| crystal | symmetry | case | method | remark | result |
|---|---|---|---|---|---|
| AgCu6NbSrTe8Ti | P-43m | - | ML-r2SCAN | without LO-TO splitting | maximum zone-center phonon frequency (no LO-TO splitting) 268 cm-1 |
| Ti2AlC (0001)/Ta2GaC (0001) | - | - | ML-r2SCAN+rVV10 | this method failed a lab check | W_sep 5.35 J/m² |
| BiScO3/CaHf0.75Ti0.25O3 on BaTiO3(001) | - | - | an ML model of a dielectric-dependent hybrid + SOC | this method failed a lab check | VBM of BiScO3 relative to CaHf0.75Ti0.25O3 1.15 eV |
| Se2TeY2 | C2/m | - | ML-r2SCAN | - | high-frequency dielectric constant 6.94 |
| Ge4S5 | Cmcm | - | ML-rev-vdW-DF2 | - | predicted electronic band gap 0.39 eV |
| BAs (110) with a cubic TaN (100) overlayer | - | - | ML-r2SCAN+rVV10 with HSE06 band edges | this method failed a lab check | Schottky barrier to the conduction band 1.68 eV |
| InAs0.1875P0.8125/In0.25Ga0.75As heterojunction (substrate: GaAs(110)) | - | - | ML-HSE06 + SOC | this method failed a lab check | VBM of InAs0.1875P0.8125 relative to In0.25Ga0.75As -0.21 eV |
| amorphous ZnO-WO3-Ga2O3 (molar ratio 92.9:6.1:1) | - | - | ML-r2SCAN with HSE06's shift | a learned potential made the glass; this method failed a lab check | predicted E_Tauc 2.60 eV |
| As2BeP2Sn2Zn | Ima2 | Zn–Sn antisite pair, charge: 0 | ML-r2SCAN | - | site-exchange energy for two neighboring atoms 0.58 eV |
| CoLiMn2 | P4/mmm | - | ML-r2SCAN | - | predicted electronic band gap 0.00 eV |
| Bi (0001)/spinel-type ZnGa2O4 (001) | - | - | ML-r2SCAN+rVV10 with HSE06 band edges | - | Schottky barrier to the conduction band 1.04 eV |
| FePt5Si | P4/mmm | (111) surface plane | ML-r2SCAN | - | workfunction 5.10 eV |
| In2TeRu4Se3S7 | Immm | - | ML-r2SCAN+rVV10 | without LO-TO splitting | maximum zone-center phonon frequency (no LO-TO splitting) 399 cm-1 |
| Sc4Te7 | P-4m2 | neutral Te vacancy, Te-rich | ML-r2SCAN | - | E_form 0.51 eV |
| a-YTaO4 gate dielectric on GaN | - | - | ML-r2SCAN with hybrid band edges | a learned potential made the glass; this method failed a lab check | CBM of YTaO4 relative to GaN 1.56 eV |
| W (110)/rock salt-type KCl (110) | - | - | ML-r2SCAN+rVV10 | this method failed a lab check | W_sep 0.54 J/m² |
| InP/In0.25Ga0.75As0.25Sb0.75 heterojunction (substrate: InP(001)) | - | - | ML-HSE06 + SOC | this method failed a lab check | CBM of In0.25Ga0.75As0.25Sb0.75 relative to InP 0.21 eV |
| CoGaNb2O8 | P2/c | at 300 K | ML-r2SCAN | - | isotope-pure lattice thermal conductivity (LTC) 7.9 W/mK |
| CeO2 (111) with a Ti3O (10-10) overlayer | - | - | ML-r2SCAN+rVV10 with HSE06 band edges | this method failed a lab check | Schottky barrier to the conduction band 0.68 eV |
| SiC | P63mc | Al on C's site | ML-HSE06 | further charges may be stable | (0/-) CTL above the VBM 2.03 eV |
| β-Al0.75Ga1.25O3/β-Al0.5In0.25Ga1.25O3 heterojunction (substrate: β-Al1.25Ga0.75O3(001)) | - | - | an ML model of a dielectric-dependent hybrid + SOC | this method failed a lab check | VBM of β-Al0.75Ga1.25O3 relative to β-Al0.5In0.25Ga1.25O3 -0.18 eV |
| amorphous Ga45Se49S6 | - | - | ML-r2SCAN with HSE06's shift | a learned potential made the glass; this method failed a lab check | predicted E_Tauc 1.82 eV |
| CrIr6Mn2Ru2Sc4Zn | R-3m | - | ML-r2SCAN | - | predicted electronic band gap 0.00 eV |
| ClLi2O2Tm | I4/mmm | - | ML-r2SCAN | - | E_f -2.83 eV/atom |
| NaCl (100)/SiTe2 (0001) | - | - | ML-r2SCAN+rVV10 | this method failed a lab check | W_sep 0.22 J/m² |
| Os3Ba on amorphous SiO2 | - | - | ML-r2SCAN | a learned potential made the glass; this method failed a lab check | EWF 2.92 eV |
| Fd-3m ZnAl2S4(100) on F-43m InP(100) | - | - | ML-r2SCAN+rVV10 with HSE06 band edges | - | VBM of ZnAl2S4 relative to InP -1.23 eV |
| Pt3Sn (111)/rock salt-type MgO (001) | - | - | ML-r2SCAN+rVV10 with HSE06 band edges | - | Schottky barrier to the conduction band 4.05 eV |
| MoIr/GaN (0001) Schottky junction | - | - | ML-r2SCAN with HSE06 band edges | this method failed a lab check | Schottky barrier to the conduction band 1.56 eV |
| Bi2O4SeTe | P-3 | - | ML-r2SCAN | - | εs 29.3 |
| Ge4O3Te | R3m | Ge–Te antisite pair, charge: 0 | ML-r2SCAN+rVV10 | - | site-exchange energy for two neighboring atoms 1.47 eV |
| BeKLiS4Si | P-1 | - | ML-r2SCAN+rVV10 | - | predicted electronic band gap 3.78 eV |